compound & symmetry & theory & remark & ω_max(Γ) [cm-1] \\
\hline
RePd2 & Immm & ML-DFT-r2SCAN & without LO-TO splitting & 210 \\
ZnRh2SiS6 & Imm2 & ML-r2SCAN+rVV10 & without LO-TO splitting & 521 \\
La2BeZnBi2O8 & P2_12_12_1 & ML-DFT-HSE06 & without LO-TO splitting & 834 \\
La3CoBi4O15 & P-1 & ML-DFT-r2SCAN & without LO-TO splitting & 612 \\
CaTiO2 & R-3m & ML-r2SCAN+U & without LO-TO splitting & 511 \\
LuZrO3Br & C2/m & ML-DFT-HSE06 & without LO-TO splitting & 725 \\
Cu3Al13O26H10 & R-3m & ML-DFT-r2SCAN & without LO-TO splitting & 2182 \\
Sr4Fe3O10 & P-1 & ML-r2SCAN+U & without LO-TO splitting & 661 \\
Al7In2O14 & Pmm2 & ML-r2SCAN+U & without LO-TO splitting & 914 \\
La4H14N2O10Te2V2 & P-1 & ML-r2SCAN+U+rVV10 & without LO-TO splitting & 3775 \\
MgGaP5 & Cm & ML-DFT-r2SCAN & without LO-TO splitting & 474 \\
Ba2SrTeO6 & Fm-3m & ML-DFT-r2SCAN & without LO-TO splitting & 759 \\